Estimated by a model fitted to DFT

[ML-estimated DFT-HSE06] sapphire (Al₂O₃), pair made of Al-site Mo and Cl in an interstitial position (Mo_Al–Clᵢ): association energy (energy cost of separating the pair) for Mo_Al[+2] + Clᵢ[+1] ⇌ (Mo_Al–Clᵢ)[+3] = -0.53 eV
[ML-predicted DFT-HSE06] Si₃N₄ (P6₃/m), Mn interstitial migration, β-phase, +3 charge state: migration barrier = 0.26 eV
[ML-DFT-HSE06] diamond (C), pair made of substitutional Ga and Cl in an interstitial position (Ga_C–Clᵢ): association energy (energy cost of separating the pair) for Ga_C[0] + Clᵢ[+1] ⇌ (Ga_C–Clᵢ)[+1] = 1.64 eV
[estimated DFT-HSE06] β-Ga₂O₃, pair made of Ga-site Ag and O-site C (Ag_Ga–C_O): association energy (energy cost of separating the pair) for Ag_Ga[-2] + C_O[+4] ⇌ (Ag_Ga–C_O)[+2] = 3.88 eV
[ML-predicted DFT-HSE06] α-quartz SiO₂, pair made of Si-site Zn and a missing Si atom (Zn_Si–v_Si) (remark: shallow levels aren't counted): E(0/-1) - E_VBM = 2.27 eV
[ML-DFT-HSE06] diamond-cubic Ge (Fd3̄m), pair made of Be in an interstitial position and Ni in an interstitial position (Beᵢ–Niᵢ): association energy (energy cost of separating the pair) for neutral defects = 0.43 eV
[ML-estimated DFT-r2SCAN] AlN (P63mc), Br migration by the vacancy mechanism, wurtzite, on N's site, paired with a vacancy of N, charge +1: migration barrier = 5.07 eV
[surrogate DFT-HSE06] 4H-SiC, pair made of C-site Zn and Ni in an interstitial position (Zn_C–Niᵢ): association energy (energy cost of separating the pair) for E_F at the CBM = 0.53 eV
[surrogate DFT-HSE06] wurtzite GaN, pair made of Ga-site K and the N self-interstitial (K_Ga–Nᵢ): association energy (energy cost of separating the pair) for neutral defects = 2.95 eV
[ML-predicted DFT-HSE06] baddeleyite (ZrO₂), pair made of O-site C and Zr-site Fe (C_O–Fe_Zr): association energy (energy cost of separating the pair) for C_O[+1] + Fe_Zr[-1] ⇌ (C_O–Fe_Zr)[0] = 1.98 eV
[ML-DFT-r2SCAN] ordered Hf₀.₅Zr₀.₅O₂ (Pc), I interstitial migration, ordered ferroelectric, +3 charge state: migration barrier = 1.68 eV
[ML-DFT-HSE06] monoclinic HfO2 (P21/c), Ba on Hf's site next to Be on Hf's site: association energy (energy cost of separating the pair) for Ba_Hf[0] + Be_Hf[0] ⇌ (Ba_Hf–Be_Hf)[0] = 2.59 eV
[ML-predicted DFT-r2SCAN] InGaZnO₄ (P2/m), Ar interstitial migration, ordered crystalline, neutral: migration barrier = 1.09 eV
[ML-DFT-HSE06] zinc-blende GaAs (F-43m), O on As's site next to interstitial Cl (remark: shallow levels aren't counted): E_CBM - E(+2/0) = 1.17 eV
[ML-DFT-HSE06] sinoite (Si₂N₂O), pair made of Si-site La and antisite N on the O sublattice (La_Si–N_O): association energy (energy cost of separating the pair) for La_Si[-1] + N_O[0] ⇌ (La_Si–N_O)[-1] = 0.2 eV
[estimated DFT-r2SCAN] TiO₂ (I4₁/amd), Lu interstitial migration, anatase, +3 charge state: migration barrier = 1.54 eV
[ML-predicted DFT-HSE06] rutile SnO₂, pair made of Sn-site Sr and vanadium in an interstitial position: association energy (energy cost of separating the pair) for neutral defects = 5.43 eV
[ML-estimated DFT-HSE06] C-type Y₂O₃, pair made of O-site F and Y-site Mg (F_O–Mg_Y): association energy (energy cost of separating the pair) for neutral defects = 4.81 eV
[ML-estimated DFT-HSE06] 2H-WS₂ (P6₃/mmc), pair made of S-site C and W-site Li (C_S–Li_W): association energy (energy cost of separating the pair) for E_F at midgap = 0.74 eV
[ML-DFT-HSE06] cubic In₂O₃, pair made of O-site C and In-site Na (C_O–Na_In): association energy (energy cost of separating the pair) for E_F at midgap = 4.84 eV
[ML-estimated DFT-HSE06] 2H-MoS₂, pair made of Mn in an interstitial position and N in an interstitial position (Mnᵢ–Nᵢ): association energy (energy cost of separating the pair) for E_F at the CBM = 1.42 eV
[ML-predicted DFT-HSE06] zinc-blende InP, pair made of In-site Hf and Mn in an interstitial position (Hf_In–Mnᵢ) (remark: shallow levels aren't counted): E(+2/+1) - E_VBM = 0.68 eV
[ML-DFT-HSE06] h-BN (P6₃/mmc), pair made of B-site Fe and B-site Sn (Fe_B–Sn_B): association energy (energy cost of separating the pair) for E_F at the CBM = 0.02 eV